Estimates, from a fitted model

ML-estimated a-axis lattice constant [Å]:
Na<sub>3</sub>IrF<sub>7</sub> (#127), 7.2
Rb2HfBr6 (Fm-3m), 10.5
C<sub>2</sub>SbTi<sub>2</sub> (#139), 3.34
Li(SiRu)<sub>2</sub> (#127), 5.92
Ba2SmAsO6 (Fm-3m), 8.3
Sn<sub>3</sub>V<sub>2</sub>I<sub>3</sub>O<sub>12</sub> (#230), 9.5
NaBrO2 (P42/ncm), 5.45
AgAl(CS)<sub>4</sub> (#215), 7.8
Hg<sub>3</sub>In<sub>2</sub>S<sub>6</sub> (#156), 4.23
GdIr<sub>2</sub>Pt<sub>5</sub> (#139), 4.50
TbSi2Pd3 (#191), 6.08
MgSe<sub>2</sub> (#205), 6.6
Ta<sub>0.85</sub>Mo<sub>0.15</sub>B<sub>2</sub> (#194), 3.08
RbPtH<sub>6</sub> (#148), 8.6
CeIn2Ga2 (P4/nmm), 4.39
Cl<sub>15</sub>Rh<sub>2</sub>Se<sub>15</sub> (#221), 11.8